Learned estimates of DFT results.

[ML-r2SCAN shifted to the HSE06 gap] NaGeTlF6 (space group P312): Abbe number = 46
[ML-r2SCAN+rVV10] Ag2FeAsS4 (space group P21/m), at 300 K: lattice thermal conductivity in 100 nm grains = 0.6 W/(m K)
[ML-r2SCAN meta-GGA] VCoPd2 (space group Pmmn): elastic constant (C66) = 65 GPa
[ML-r2SCAN shifted to the HSE06 gap] BaSrNF (space group R3m, #160): refractive index at long wavelengths = 2.2